Learned estimates of DFT results for known or invented materials (not simulated directly)

amorphous (ZnO)₀.₅₈(WO₃)₀.₂₈(HfO₂)₀.₁₄ | ML-r2SCAN+rVV10 (remark: a learned potential made the glass) | formation energy -2.19 eV/atom
laihunite (Fe₃Si₂O₈), (100) face | ML-GGA-PBEsol | ionization energy 5.95 eV